Ti-terminated Ti₂SnC(0001) with a Rh(001) overlayer was studied in ML-r2SCAN+rVV10 (remark: this method failed a lab check), where its work of separation equals 6.30 J/m².
Within ML-r²SCAN, Te as a dilute alloying solute in Mn in P4₁32 is found to have a heat of solution from its element of 0.26 eV.
Within ML-r²SCAN, copper containing dissolved thallium at 700 kelvin is found to have a free energy of segregation to grain boundaries of -0.73 eV.
Sr₃In₂P₄ in C2/c was studied in ML-r²SCAN, where its static permittivity equals 17.9.
Fm3̄m PbS(100) with an I4/mmm MoSi₂(101) overlayer was studied in ML-r2SCAN+rVV10 (remark: this method failed a lab check), where its work of separation equals 1.06 J/m².
Within ML-r2SCAN+rVV10, the VSe₂/1L-phosphorene junction is found to have a unrelaxed work of separation of 0.32 J/m².
Within ML-HSE06+SOC, the In₀.₄₃₇₅Al₀.₄₃₇₅Ga₀.₁₂₅P/In₀.₃₁₂₅Al₀.₁₂₅Ga₀.₅₆₂₅As₀.₆₂₅P₀.₃₇₅ heterojunction on GaAs(001) (remark: this method failed a lab check) is found to have a hole barrier from the first layer into the second of -0.57 eV.
Within ML-r²SCAN, La18MgSi6Ag3Pd2 in P4/mmm (remark: without LO-TO splitting) is found to have a top optical phonon of 224 cm⁻¹.
IrB₃O₆ in C2 (temperature: 300 K) was studied in ML-r²SCAN, where its isotopically pure lattice thermal conductivity equals 17.8 W/(m K).
Within ML-r2SCAN with HSE06 band edges, S on O's site in LaCuO2 in R-3m (in the growth that favours it most) (remark: further charges may be stable) is found to have a formation energy with Fermi level in mid gap of 2.30 eV.
Within ML-HSE, NaBrO2·3H2O in P-1 is found to have an estimated band gap of 4.18 eV.
Within ML-r²SCAN, ThCo2Bi4 in I4/mmm is found to have an energy of formation of -0.06 eV per atom.
SrRhIrP₂ in C2/m was studied in ML-r²SCAN, where its estimated band gap equals 0.00 eV.
The (010) surface plane of CaB₂O₄ in Pccn (from the bulk band edges) was studied in ML-r²SCAN, where its ionization potential equals 6.81 eV.
Within ML-HSE, MgZn2Rh3F15 in I-42d is found to have an electronic permittivity of 2.63.
Within ML-r2SCAN+rVV10, melt-quenched amorphous Al₂O₃-SiO₂-HfO₂ (25.4 mol% SiO₂ and 5.1 mol% HfO₂, balance Al₂O₃) (remark: a learned potential made the glass) is found to have a formation energy of -3.19 eV/atom.
Within ML-r2SCAN+rVV10, Ca₃Ho₃AgTe₉Au₂ in P2₁ is found to have a shear modulus of 19.9 GPa.
Within ML-r2SCAN+rVV10 with HSE06 band edges, R3̄m RbLaO₂(101̄4) contacted by Fm3̄m Al(110), fit 2 (remark: this method failed a lab check) is found to have an electron barrier of 1.18 eV.
TlTa₇O₁₉ in P6̄c2 was studied in ML-GGA-PBEsol, where its estimated band gap equals 1.45 eV.
Within ML-r²SCAN, ScVN₂ in Fd3̄m is found to have a plasma frequency of 2.45 eV.
Within ML-r²SCAN, the (010) surface plane of Ti₃O₄C in P2₁/c is found to have an ionization potential of 5.63 eV.
Within ML-r2SCAN+rVV10, a single Ga ↔ K site swap in FrK₂Ga₉ in I4̄m2 (charge: 0) is found to have an energy to exchange two nearby atoms of 2.43 eV.
Within ML-r²SCAN, the (112) surface plane of LuGaO₃ in Pnma is found to have an ionization potential of 6.64 eV.
NaCd2GaSe4 in I-4 was studied in ML-HSE, where its estimated band gap equals 1.98 eV.
Within ML-r2SCAN and r2SCAN+rVV10, SrMgSnTe₃ in P2₁/m is found to have a static permittivity of 22.0.
Within ML-r²SCAN, Si2GeH2N2O4 in Pm is found to have a static permittivity of 4.86.
La₅InTi₃O₁₅ in Cm was studied in ML-HSE, where its estimated band gap equals 4.41 eV.
melt-quenched amorphous Al₀.₇₂Si₀.₂₈O₁.₀₅N₀.₃₉ was studied in ML-r²SCAN (remark: a learned potential made the glass), where its formation energy equals -2.50 eV/atom.
Hg0.1875Mg0.8125Se/AlAs on GaAs(001) was studied in ML-HSE06+SOC (remark: this method failed a lab check), where its electron barrier from the first layer into the second equals 0.43 eV.
Within ML-r²SCAN, the (001) surface of BaFeAsO in P4/nmm is found to have a work function of 1.85 eV.
MoW on amorphous SiO2 was studied in ML-r²SCAN (remark: a learned potential made the glass), where its unrelaxed work of separation equals 1.85 J/m².
Within ML-r2SCAN+rVV10 with HSE06 band edges, P3̄m1 SnS₂(0001) contacted by Pm3̄n Cr₃Si(110) (remark: this method failed a lab check) is found to have an electron barrier of 0.68 eV.